Machine-learning estimates, not calculations

Crystal & Space group & System & Method & Migration barrier [eV] \\
\hline
β-gallium oxide & - & gallium-vacancy-assisted migration of gallium-site sodium, q=-5 & ML-estimated DFT (r2SCAN) & 1.96 \\
diamond-cubic germanium & - & germanium-vacancy-assisted migration of germanium-site tungsten, q=+2 & ML-estimated DFT (r2SCAN) & 1.54 \\
ZrO2 & P21/c & C migration by the vacancy mechanism, monoclinic, on Zr's site, paired with a vacancy of Zr, charge -4 & surrogate DFT (r2SCAN) & 3.51 \\
orthorhombic disilicon dinitride oxide & - & He_i diffusion, q=-2 & ML-predicted DFT (r2SCAN) & 0.8 \\
bixbyite yttrium oxide & - & N_i diffusion, q=-1 & ML-estimated DFT (r2SCAN) & 1.45 \\
θ-alumina & - & Se_i diffusion, q=-2 & surrogate hybrid DFT (HSE06) & 1.41 \\
HfO2 & P21/c & Ti migration by the interstitial mechanism, monoclinic, charge 0 & ML-DFT (r2SCAN) & 2.69 \\
4H-silicon carbide & - & O_i diffusion, q=+2 & estimated DFT (r2SCAN) & 2.65 \\
Si & Fd-3m & Br migration by the interstitial mechanism, diamond-cubic, charge +3 & ML-predicted hybrid DFT (HSE06) & 2.07 \\
zinc-blende ZnS & - & Pt_i diffusion, q=0 & estimated DFT (r2SCAN) & 0.78 \\
diamond-cubic carbon & - & carbon-vacancy-assisted migration of carbon-site arsenic, q=+2 & surrogate DFT (r2SCAN) & 8.92 \\
MgO & Fm-3m & Sb migration by the interstitial mechanism, rock-salt, charge +1 & estimated hybrid DFT (HSE06) & 0.83 \\
β-silicon nitride & - & Hf_i diffusion, q=+1 & estimated hybrid DFT (HSE06) & 0.94 \\
zinc-blende cadmium telluride & - & W_i diffusion, q=+2 & surrogate hybrid DFT (HSE06) & 1.12 \\
CaF2 & Fm-3m & Si migration by the interstitial mechanism, fluorite-type, charge -2 & ML-DFT (r2SCAN) & 0.92 \\